Neural-network predictions.

K<sub>4</sub>BaY<sub>6</sub>S<sub>12</sub> (C2/m) by ML-r²SCAN+rVV10 => effective mass of holes 1.2 mₑ